A fitted model's guesses for real and hypothetical materials (not first-principles results)

amorphous Si45W34Ni21 oxide by ML-r²SCAN+rVV10 (remark: a learned potential made the glass) => dens. 4.1 g cm⁻³
non-crystalline As$_{8}$Ge$_{11}$Sb$_{26}$Se$_{55}$ by ML-r²SCAN+rVV10 (remark: a learned potential made the glass) => dens. 4.9 g cm⁻³
non-crystalline Zr$_{0.69}$La$_{0.31}$O$_{1.845}$ by ML-r²SCAN+rVV10 (remark: a learned potential made the glass) => dens. 5.7 g cm⁻³
non-crystalline La$_{0.95}$Hf$_{0.05}$O$_{x}$N$_{y}$ (N/(N+O) = 0.39) by ML-r²SCAN+rVV10 (remark: a learned potential made the glass) => dens. 6.2 g cm⁻³
non-crystalline As$_{6}$S$_{78}$Sb$_{8}$Te$_{8}$ by ML-r²SCAN+rVV10 (remark: a learned potential made the glass) => dens. 2.9 g cm⁻³
non-crystalline La$_{0.35}$Hf$_{0.33}$Al$_{0.25}$Zr$_{0.07}$O$_{1.7}$ by ML-r²SCAN+rVV10 (remark: a learned potential made the glass) => dens. 6.6 g cm⁻³
a-Co$_{18}$Fe$_{74}$Y$_{8}$ by ML-DFT (r2SCAN) (remark: a learned potential made the glass) => dens. 7.4 g cm⁻³
amorphous Sn40Se36Zr24 by ML-r²SCAN+rVV10 (remark: a learned potential made the glass) => dens. 5.9 g cm⁻³
non-crystalline In$_{0.76}$Sn$_{0.17}$Si$_{0.07}$O$_{1.62}$ by ML-r²SCAN+rVV10 (remark: a learned potential made the glass) => dens. 6.5 g cm⁻³
non-crystalline Sn$_{0.67}$Al$_{0.33}$O$_{x}$N$_{y}$ (N/(N+O) = 0.1) by ML-r²SCAN+rVV10 (remark: a learned potential made the glass) => dens. 5.8 g cm⁻³
non-crystalline Ag$_{15}$Nb$_{8}$Se$_{46}$Te$_{31}$ by ML-r²SCAN+rVV10 (remark: a learned potential made the glass) => dens. 5.8 g cm⁻³
non-crystalline P$_{0.5}$La$_{0.24}$Ga$_{0.17}$Si$_{0.09}$O$_{2.045}$ by ML-r²SCAN+rVV10 (remark: a learned potential made the glass) => dens. 3.8 g cm⁻³
a-B$_{21}$Co$_{65}$Hf$_{9}$P$_{5}$ by ML-DFT (r2SCAN) (remark: a learned potential made the glass) => dens. 9.2 g cm⁻³
amorphous Hf89Mg11 oxide by ML-r²SCAN+rVV10 (remark: a learned potential made the glass) => dens. 9.1 g cm⁻³
non-crystalline Hf$_{0.71}$Sr$_{0.17}$La$_{0.12}$O$_{1.77}$ by ML-r²SCAN+rVV10 (remark: a learned potential made the glass) => dens. 8.1 g cm⁻³
amorphous Si54K27Sr19 oxide by ML-r²SCAN+rVV10 (remark: a learned potential made the glass) => dens. 2.8 g cm⁻³
non-crystalline Si$_{0.73}$Ca$_{0.27}$O$_{x}$N$_{y}$ (N/(N+O) = 0.18) by ML-r²SCAN+rVV10 (remark: a learned potential made the glass) => dens. 2.7 g cm⁻³
amorphous Ti56Si32B12 oxide by ML-r²SCAN+rVV10 (remark: a learned potential made the glass) => dens. 3.0 g cm⁻³
amorphous Sb30Te70 by ML-r²SCAN+rVV10 (remark: a learned potential made the glass) => dens. 5.9 g cm⁻³
amorphous Al52La37Zr11 oxide by ML-r²SCAN+rVV10 (remark: a learned potential made the glass) => dens. 4.8 g cm⁻³
non-crystalline Ta$_{0.78}$Ti$_{0.12}$Mg$_{0.1}$O$_{2.29}$ by ML-r²SCAN+rVV10 (remark: a learned potential made the glass) => dens. 7.0 g cm⁻³
non-crystalline Cu$_{47}$Ge$_{19}$S$_{21}$Se$_{13}$ by ML-r²SCAN+rVV10 (remark: a learned potential made the glass) => dens. 5.4 g cm⁻³
non-crystalline Ti$_{0.53}$Si$_{0.18}$Zr$_{0.16}$Sc$_{0.13}$O$_{1.935}$ by ML-r²SCAN+rVV10 (remark: a learned potential made the glass) => dens. 3.9 g cm⁻³
non-crystalline Ta$_{0.59}$Ge$_{0.22}$B$_{0.19}$O$_{2.2}$ by ML-r²SCAN+rVV10 (remark: a learned potential made the glass) => dens. 5.9 g cm⁻³